Crystal  Space group  Case  Functional  Remark  Transition level above valence band (+1/0) [eV]
tetragonal InAlP2  I-42d  antisite P on the In sublattice (PIn)  ML-DFT-HSE06  further charges may be stable  1.32
orthorhombic CaAg2WS4  Pma2  antisite S on the Ag sublattice (SAg)  ML-r2SCAN with HSE06 band edges  further charges may be stable  0.29
hexagonal Tl2InAs3Se9  P6_3/m  Br substituting for Se (BrSe)  ML-r2SCAN+rVV10 with HSE06 band edges  further charges may be stable  1.09
Ca2Al2Hf2O9  Pbcn  Br on O's site  ML-r2SCAN with HSE06 band edges  further charges may be stable  5.51
monoclinic RbBSe3  P2_1/c  S substituting for Se (SSe)  ML-r2SCAN+rVV10 with HSE06 band edges  further charges may be stable  0.02
monoclinic C7H4AgNO5  P2_1/c  antisite Ag on the C sublattice (AgC)  ML-DFT-HSE06  further charges may be stable  0.52
monoclinic Nd5O4(TeO3)2Cl3  C2/m  Cl vacancy defect (VCl)  ML-DD-RSH-CAM  further charges may be stable; 4f levels left out  4.81
rhombohedral LiCa2NbGe3O11  R3c  Cu interstitial defect (Cu_{i})  ML-DD-RSH-CAM  further charges may be stable  5.70
monoclinic Ba2Bi2O2Se3  C2/m  antisite Se on the O sublattice (SeO)  ML-r2SCAN with HSE06 band edges  further charges may be stable  0.12
tetragonal BiSn4PTe4  I4  Te self-interstitial (Te_{i})  ML-r2SCAN+rVV10 with HSE06 band edges  further charges may be stable  0.15
Sr4Nb2O9  P63/m  Ti on Nb's site  ML-DD-RSH-CAM  further charges may be stable  2.27
Sr2HfGeO6  I41/amd  interstitial O  ML-DFT-HSE06  further charges may be stable  0.63
rhombohedral Sr7Hf(BO3)6  R-3  N substituting for O (NO)  ML-DFT-HSE06  further charges may be stable  0.60
tetragonal Rh4Zr3Te4  I-42m  Te vacancy defect (VTe)  ML-r2SCAN with HSE06 band edges  further charges may be stable  0.57
monoclinic BaSc2F8  C2/m  F vacancy defect (VF)  ML-r2SCAN with HSE06 band edges  further charges may be stable  7.25
GdPSeS3  P21/m  Cl on S's site  ML-DFT-HSE06  further charges may be stable  1.37
tetragonal CuBe2BS4  P-42m  Sr substituting for Be (SrBe)  ML-DD-RSH-CAM  further charges may be stable  0.48
monoclinic Al4GeSe7  Pc  antisite Se on the Al sublattice (SeAl)  ML-DFT-HSE06  further charges may be stable  0.83
pyrochlore-type La2Zr2O7  -  vanadium substituting for Zr  ML-DFT-HSE06  further charges may be stable  2.33
rhombohedral BiCO3  R3m  O vacancy defect (VO)  ML-r2SCAN with HSE06 band edges  further charges may be stable  1.71
orthorhombic Ag2GeS3  Cmc2_1  vanadium substituting for Ge  ML-r2SCAN with HSE06 band edges  further charges may be stable  0.45
triclinic AgZn3InS5  P1  Al substituting for Zn (AlZn)  ML-DD-RSH-CAM  further charges may be stable  3.01
tetragonal ZrO2  P4_2/nmc  S substituting for O (SO)  ML-DFT-HSE06  further charges may be stable  1.78
monoclinic LuNbO4  P2/c  F substituting for O (FO)  ML-DFT-HSE06  further charges may be stable  4.00
monoclinic RbKMoO4  C2/m  H interstitial defect (H_{i})  ML-DFT-HSE06  further charges may be stable  4.10
triclinic AlVO4  P-1  H interstitial defect (H_{i})  ML-DD-RSH-CAM  further charges may be stable  2.99
Y3Al7B14O24  Cm  Si on Al's site  ML-DFT-HSE06  further charges may be stable  2.26
Y2Se3  Fddd  Se vacancy  ML-DFT-HSE06  further charges may be stable  1.99
monoclinic Cu2Al2TeSe3  C2  H interstitial defect (H_{i})  ML-r2SCAN with HSE06 band edges  further charges may be stable  0.69
monoclinic K2(NH3)H2  Cm  antisite N on the H sublattice (NH)  ML-DD-RSH-CAM  further charges may be stable  2.68
cubic Zn8O7Te  F-43m  Te self-interstitial (Te_{i})  ML-DFT-HSE06  further charges may be stable  0.80
monoclinic Ag2Ga2SeS3  C2  Si substituting for Ga (SiGa)  ML-DFT-HSE06  further charges may be stable  2.04